Al2Cr6Ag3SnSe16 [R-3m]
functional: ML-HSE06 hybrid DFT
estimated band gap Eg: 0.00 eV

monoclinic C14H13Fe3O [P21, No. 4]
functional: ML-HSE06 hybrid DFT
estimated band gap Eg: 2.97 eV

YTaO4 [I41/a]
functional: ML-HSE06 hybrid DFT
estimated band gap Eg: 6.15 eV

tetragonal Al2 Mn3 Pd3 Sr2 Te6 [P4/mmm, No. 123]
functional: ML-HSE06 hybrid DFT
estimated band gap Eg: 0.07 eV

orthorhombic Ca1 Mo2 O4 [Pnma, No. 62]
functional: ML-HSE06 hybrid DFT
estimated band gap Eg: 2.79 eV

triclinic C4H7NO6P2S2 [P-1, No. 2]
functional: ML-HSE06 hybrid DFT
estimated band gap Eg: 4.01 eV

TlLuO3 [P21/m]
functional: ML-HSE06 hybrid DFT
estimated band gap Eg: 2.32 eV

RbHgNb3WO12 [R3m]
functional: ML-G0W0 with spin-orbit coupling
estimated band gap Eg: 3.61 eV

Rb2PdI6 [Fm-3m]
functional: ML-HSE06 hybrid DFT
estimated band gap Eg: 0.47 eV

monoclinic Ga1 Gd1 Ni1 O4 [P2/m, No. 10]
functional: ML-HSE06 hybrid DFT
estimated band gap Eg: 3.83 eV

Ca5Mg5Be2Cd3 [P4/nbm]
functional: ML-HSE06 hybrid DFT
estimated band gap Eg: 0.00 eV

orthorhombic Ce2 Cu1 Mn2 Se8 V1 [Imm2, No. 44]
functional: ML-HSE06 hybrid DFT
estimated band gap Eg: 0.00 eV

tetragonal Ge8 O13 Se13 V4 [P4/mmm, No. 123]
functional: ML-HSE06 hybrid DFT
estimated band gap Eg: 1.01 eV

Gd2HfS5 [Pnma]
functional: ML-G0W0 with spin-orbit coupling
estimated band gap Eg: 2.27 eV

orthorhombic La6 O30 Sc12 W1 [Pna21, No. 33]
functional: ML-HSE06 hybrid DFT
estimated band gap Eg: 4.69 eV

monoclinic Mg1 S4 V1 [C2/m, No. 12]
functional: ML-HSE06 hybrid DFT
estimated band gap Eg: 0.46 eV

K2NpSe3 [C2/m]
functional: ML-HSE06 hybrid DFT
estimated band gap Eg: 2.26 eV

monoclinic Au12 Li3 Sn9 Sr4 Y3 [Pm, No. 6]
functional: ML-HSE06 hybrid DFT
estimated band gap Eg: 0.00 eV

trigonal Cl6 Cs2 Tc1 [P-31m, No. 162]
functional: ML-HSE06 hybrid DFT
estimated band gap Eg: 3.25 eV

Cs5SiP3 [Pnma]
functional: ML-HSE06 hybrid DFT
estimated band gap Eg: 1.54 eV

monoclinic S2 Se2 Y3 [C2/m, No. 12]
functional: ML-HSE06 hybrid DFT
estimated band gap Eg: 0.00 eV

orthorhombic N1 Nb2 O5 Y1 [Pnma, No. 62]
functional: ML-HSE06 hybrid DFT
estimated band gap Eg: 3.37 eV

triclinic Al5 Bi3 Se12 [P-1, No. 2]
functional: ML-HSE06 hybrid DFT
estimated band gap Eg: 2.25 eV

orthorhombic Al1 Ca3 Sb3 [Pnma, No. 62]
functional: ML-G0W0 with spin-orbit coupling
estimated band gap Eg: 0.90 eV